* Ta3B4 on H-terminated diamond(001): ML-r2SCAN with HSE06 band edges (remark: this method failed a lab check) Schottky barrier height for electrons 4.91 eV
* Er5Si3 on GaN(0001): ML-r2SCAN with HSE06 band edges (remark: this method failed a lab check; 4f levels left out) Schottky barrier height for electrons 0.54 eV
* TaMoN on InGaP2(001): ML-r2SCAN with HSE06 band edges (remark: this method failed a lab check) Schottky barrier height for electrons 0.77 eV
* YAu contact on Si(111), with Ge segregation: ML-r2SCAN with HSE06 band edges (remark: this method failed a lab check) Schottky barrier height for electrons 0.28 eV
* CoAl contact on InGaAs2(001): ML-r2SCAN with HSE06 band edges (remark: this method failed a lab check) Schottky barrier height for electrons -0.08 eV
* CoSi contact on BAs(001): ML-r2SCAN with HSE06 band edges (remark: this method failed a lab check) Schottky barrier height for electrons 1.40 eV
* LaIr2 on SiGe(110): ML-r2SCAN with HSE06 band edges (remark: this method failed a lab check) Schottky barrier height for electrons 0.70 eV
* HfOs contact on ZnO(000-1): ML-r2SCAN with HSE06 band edges (remark: this method failed a lab check) Schottky barrier height for electrons 0.25 eV
* BeAu contact on GaN(0001): ML-r2SCAN with HSE06 band edges (remark: this method failed a lab check) Schottky barrier height for electrons 0.65 eV
* Ti3Sb on SiGe(110): ML-r2SCAN with HSE06 band edges (remark: this method failed a lab check) Schottky barrier height for electrons 0.54 eV
* V3Pt contact on AlGaN2(000-1): ML-r2SCAN with HSE06 band edges (remark: this method failed a lab check) Schottky barrier height for electrons 1.97 eV
* Co2Si contact on Ge(001): ML-r2SCAN with HSE06 band edges (remark: this method failed a lab check) Schottky barrier height for electrons 0.59 eV